Machine-learning estimates, not calculations

Within surrogate HSE, a pair made of a C substitutional on Ti and a Nb substitutional on Ti in anatase titanium dioxide (I4_1/amd) (remark: shallow levels aren't counted) is found to have a transition level below conduction band (+2/+1) of 2.99 eV. P on O's site next to interstitial N in alpha-quartz SiO2 (P3221) was studied in ML-predicted HSE (remark: shallow levels aren't counted), where its transition level below conduction band (+2/+1) equals 5.69 eV. Within ML-estimated HSE, a pair made of a La substitutional on Ga and a Mn substitutional on Ga in hexagonal gallium nitride (remark: shallow levels aren't counted) is found to have a transition level below conduction band (+2/+1) of 2.81 eV. Within ML-predicted HSE, interstitial C next to interstitial Co in 4H-SiC (P63mc) (remark: shallow levels aren't counted) is found to have a transition level below conduction band (+1/0) of 1.37 eV. A pair made of an In substitutional on La and a W substitutional on Al in rhombohedral perovskite lanthanum aluminate was studied in ML-predicted HSE (remark: shallow levels aren't counted), where its transition level below conduction band (0/-1) equals 0.42 eV. Within ML-HSE, Na on Al's site next to P on N's site in wurtzite AlN (P63mc) (remark: shallow levels aren't counted) is found to have a transition level below conduction band (+4/+3) of 4.73 eV. Interstitial Co next to interstitial K in cubic Sc2O3 (Ia-3) was studied in estimated HSE (remark: shallow levels aren't counted), where its transition level below conduction band (+1/0) equals 0.78 eV. A pair made of a Ga substitutional on O and a Sr substitutional on Al in α-alumina (R-3c) was studied in surrogate HSE (remark: shallow levels aren't counted), where its transition level below conduction band (0/-1) equals 3.76 eV. Within estimated HSE, Li on Ga's site next to interstitial C in zinc-blende GaAs (F-43m) (remark: shallow levels aren't counted) is found to have a transition level below conduction band (-1/-2) of 0.41 eV. Within ML-estimated HSE, a pair made of a Ge substitutional on La and a K interstitial defect in hexagonal lanthanum oxide (remark: shallow levels aren't counted) is found to have a transition level below conduction band (0/-2) of 1.04 eV. A pair made of a Ta substitutional on Si and a Cr interstitial defect in β-silicon nitride (P6_3/m) was studied in ML-predicted HSE (remark: shallow levels aren't counted), where its transition level below conduction band (+2/+1) equals 3.47 eV. Within estimated HSE, Sc on Ga's site next to Zn on Ga's site in beta-Ga2O3 (C2/m) (remark: shallow levels aren't counted) is found to have a transition level below conduction band (0/-1) of 3.2 eV. A pair made of an Al substitutional on In and a Li substitutional on In in bixbyite indium oxide was studied in ML-HSE (remark: shallow levels aren't counted), where its transition level below conduction band (+1/0) equals 1.87 eV. A pair made of a Lu substitutional on Zr and a Zn substitutional on Zr in monoclinic zirconia (P2_1/c) was studied in ML-predicted HSE (remark: shallow levels aren't counted), where its transition level below conduction band (-1/-3) equals 3.57 eV. A pair made of a Fe substitutional on Zn and a Te substitutional on Se in cubic zinc selenide was studied in ML-predicted HSE (remark: shallow levels aren't counted), where its transition level below conduction band (+1/0) equals 2.1 eV. Within surrogate HSE, a pair made of a C substitutional on Te and a Na substitutional on Cd in zinc-blende cadmium telluride (F-43m) (remark: shallow levels aren't counted) is found to have a transition level below conduction band (+1/-1) of 1.2 eV.